Machine-learning estimates, not calculations

We ran ML-HSE06 on a single Ge atom replacing Zr in the first coordination shell of Sr on the Hf sublattice in HfZrO4 (space group Pc) (an ordered alloy) and found that its binding energy associated with Ge_Zr(0) + Sr_Hf(-2) → Ge_Zr–Sr_Hf(-2) is 0.49 eV.

When nitrogen substituting for oxygen next to nitrogen replacing a silicon atom in Si2N2O (space group Cmc21) is calculated with ML-HSE06 (remark: shallow levels aren't counted), the E(-2/-4) − E_VBM is 5.85 eV.

We ran ML-predicted HSE06 on the O interstitial with substitutional P on the In site as its nearest neighbour in bixbyite In2O3 (space group Ia-3) (remark: shallow levels aren't counted) and found that its +2/0 level, VBM-referenced is 1.71 eV.

When a complex of a silver atom occupying a zinc site and interstitial manganese in B4 ZnO is calculated with ML-estimated HSE06, the equilibrium binding energy at mid-gap is 1.73 eV.

We ran ML-estimated HSE06 on the nearest-neighbour pair of one P atom in place of a host O atom and one Mg atom in place of a host Ti atom in tetragonal SrTiO3 (remark: shallow levels aren't counted) and found that its distance of the +1/-1 level below the conduction band is 1.27 eV.

We ran ML-HSE06 on the Cl interstitial paired with the Sc-on-Ga substitution at nearest-neighbour distance in wurtzite GaN (space group P63mc) and found that its fixed-charge binding energy (q = 0) is 0.56 eV.

We ran surrogate HSE06 on the Sn_Al-H_i complex in α-Al2O3 and found that its binding energy of the complex formed via Sn_Al(-1) + H_i(-1) → Sn_Al–H_i(-2) is 0.3 eV.

We ran ML-HSE06 on interstitial Sn diffusion in LiTaO3 (space group R3c) (rhombohedral, charge +4) and found that its kinetic barrier to long-range diffusion is 3.09 eV.

When the B-on-Si substitution with Mn at a site normally held by Si as its nearest neighbour in β-Si3N4 is calculated with ML-estimated HSE06, the binding energy (positive if they attract) (B_Si(-1) + Mn_Si(+1) → B_Si–Mn_Si(0)) is 0.98 eV.

When a complex of a Hf atom occupying a Ga site and an extra, interstitial F atom in monoclinic Ga2O3 is calculated with ML-estimated HSE06 (remark: shallow levels aren't counted), the transition level above valence band (+1/0) is 0.8 eV.

When a nearest-neighbor pair of a Fe_i interstitial and hafnium substituting for magnesium in rock-salt MgO is calculated with ML-estimated HSE06 (remark: shallow levels aren't counted), the transition level above valence band (+2/+1) is 5.09 eV.

We ran surrogate HSE06 on one In atom in place of a host Zr atom in the first coordination shell of Ga at a site normally held by Zr in monoclinic ZrO2 (space group P21/c) (remark: shallow levels aren't counted) and found that its energy of the +1/0 transition below the conduction band bottom is 4.79 eV.